{"compound": "CaZr3B3Pt", "space_group": "P4/mmm", "method": "ML-r2SCAN", "predicted band gap [eV]": 0.00}
{"compound": "film of Ti2C(100) [Fd-3m] on BP(100) [F-43m]", "method": "ML-r2SCAN+rVV10 with HSE06 band edges", "remark": "this method failed a lab check", "electron barrier [eV]": 0.90}
{"compound": "(ZnO)0.37(WO3)0.33(SnO2)0.3 glass", "method": "ML-r2SCAN+rVV10", "remark": "a learned potential made the glass", "formation energy [eV/atom]": -1.93}
{"compound": "YB12 on β-Ga2O3(100)", "method": "ML-r2SCAN with HSE06 band edges", "remark": "this method failed a lab check", "electron barrier [eV]": 0.18}